Rough figures, taken from calculations and perturbed at random.

This section concerns Pd with Ta in solid solution (600 K), whose Gibbs free energy of grain boundary segregation in approximate DFT-r2SCAN is -0.24 eV.
Density functional theory with approximate DFT-r2SCAN puts the 3D migration energy barrier Em for He migration by the interstitial mechanism in NiSi2 (Fm-3m, fluorite-type) at 3.54 eV.
Here the upper bound to the energy barrier for migration in three dimensions for migration of the iron interstitial in β-Ga2O3 (3+ charge state, unpaired electrons: 5) is given by approximate DFT-r2SCAN as about 1.4 eV.
Here the conduction-band edge of Al0.25Ga0.75As above that of AlAs for the AlAs–Ga0.75Al0.25As heterointerface (substrate: GaAs(001)) is given by approximate HSE06 with spin–orbit coupling as about 0.05 eV.
If approximate PBE0 is used for a complex of lithium at the zinc position and magnesium at the zinc position in wurtzite OZn (P6_3mc, No. 186) (remark: Li_Zn probably holds its hole too weakly here), the resulting binding energy (Li_Zn⁻¹ + Mg_Zn⁰ -> (Li_Zn–Mg_Zn)⁻¹, energy cost of separating the pair) is about -0.1 eV.
Entry for Sn migration by the vacancy mechanism in Mo (Im-3m, bcc, on Mo's site, paired with a vacancy of Mo): approximate DFT-r2SCAN energy of vacancy formation = 3.0 eV.
Density functional theory with approximate r²SCAN+rVV10 puts the work of separation for NiAl(110)/zinc blende-structured BN(110) (remark: this method failed its lab check) at 1.30 J/m².
For reference, the approximate HSE06 (VASP, unrelaxed, k points: 2) change in electron barrier height (ΔΦB,n) for P-doped a-Ti0.50(Si,Ge)0.50/Si0.5Ge0.5 contact sample 6 (dopant on Si site 3, layer 1, coordination: 4 Ti + 2 Si) is about -0.19 eV.
If approximate DFT-HSE06 is used for S on Si's site next to interstitial Si in diamond cubic Si (Fd-3m) (remark: S_Si–Si_i(0) has rearranged away from the named sites), the resulting binding energy (neutral pair from neutral constituents, energy cost of separating the pair) is about 4.19 eV.
Turning to the As-on-Si defect in atomic layer 4 (site 4, next to 4 Si atoms) of the Si/amorphous Ti0.50Si0.50 junction, sample 14, the approximate HSE06 (VASP, unrelaxed, k points: 2) change in electron barrier height (ΔΦB,n) amounts to about -0.57 eV.
The approximate dielectric-dependent hybrid with spin–orbit coupling functional places the valence-band edge of La0.5Bi0.5ScO3 above that of KTa0.25Sb0.75O3 for the Bi0.5La0.5ScO3–KSb0.75Ta0.25O3 heterointerface (substrate: La0.5Bi0.5ScO3(001)) at 1.6 eV.
For cubic SrZrO3(100) on top of cubic ZnS(110), we find the approximate r²SCAN+rVV10 with HSE06 band edges conduction-band edge of SrZrO3 above that of ZnS to be 0.24 eV.
The migration barrier within the (0 0 1) plane obtained with approximate DFT-HSE06 for vacancy-assisted diffusion of substitutional fluorine on oxygen sites in tetragonal O2Zr (1+ charge state) (remark: At the highest saddle the closed shell isn't the lowest electronic state) is about 1.56 eV.
Our approximate DFT-r2SCAN estimate of the Gibbs free energy of grain boundary segregation for Cu with Pd in solid solution (550 K) is -0.31 eV.
Within approximate PBE0, the metastable E(-3/-2) - E_VBM for a complex of nitrogen at the oxygen position and an oxygen-site vacancy in ferroelectric orthorhombic HfO2 (remark: a level of N_O–v_O may be missing) comes to about 5.9 eV.
